Er4Ir3Pt9 in Pm-3m | ML-DFT-r2SCAN (remark: 4f levels left out) | estimated band gap: 0.00 eV